Machine-learning estimates, not calculations

Q: What does surrogate HSE06 give for W at a site normally held by Hf paired with one Li atom in an interstitial position at nearest-neighbour distance in monoclinic HfO2 (remark: shallow levels aren't counted)?
A: The thermodynamic charge transition level (0/-2) from the valence band is 5.14 eV.

Q: What does ML-HSE06 give for the first-neighbour pair formed by N substituting for O and substitutional Si on the Be site in wurtzite BeO (remark: shallow levels aren't counted)?
A: The ε(+2/+1) above the valence band maximum is 0.31 eV.

Q: What does ML-HSE06 give for a W atom occupying an In site paired with a F atom at an interstitial site in InGaZnO4 in P2/m (an ordered alloy) (remark: shallow levels aren't counted)?
A: The position of the +2/+1 level above the VBM is 2.35 eV.

Q: What does ML-estimated HSE06 give for the N interstitial immediately neighbouring an extra Co atom between lattice sites in w-AlN (remark: shallow levels aren't counted)?
A: The (+2/+1) level measured from the valence band maximum is 1.34 eV.

Q: What does estimated HSE06 give for the Cd_Zr substitutional defect with As substituting for O as its nearest neighbour in monoclinic ZrO2 (remark: shallow levels aren't counted)?
A: The ε(+3/+1) − E_V is 2.33 eV.

Task: estimate the surrogate HSE06 result for the nearest-neighbour pair of a single Ni interstitial and Cl on the Si sublattice in diamond cubic Si in Fd-3m (remark: shallow levels aren't counted).
Answer: thermodynamic +2/+1 level above the valence band 0.4 eV

Task: estimate the surrogate HSE06 result for a nearest-neighbor pair of a F_i interstitial and a Cl atom at an interstitial site in wurtzite GaN in P63mc (remark: shallow levels aren't counted).
Answer: position of the +1/0 level above the VBM 0.44 eV

Q: What does ML-predicted HSE06 give for a nearest-neighbor pair of a sodium atom at an interstitial site and substitutional hafnium on the aluminum sublattice in sapphire (Al2O3) (remark: shallow levels aren't counted)?
A: The thermodynamic charge transition level (0/-1) from the valence band is 7.51 eV.